- orthorhombic Ag2MgSiO4 (space group C2221): ML-evGW0 estimated band gap 3.2 eV
- orthorhombic Na2MnCoF6 (sodium manganese cobalt fluoride) (space group P212121): ML-HSE estimated band gap 4.7 eV
- trigonal BaGa4SiPt3Rh (space group P3m1): ML-HSE estimated band gap 0.0 eV
- GeTeSe (space group P-1): ML-DD-r2SCANH with spin-orbit coupling estimated band gap 1.3 eV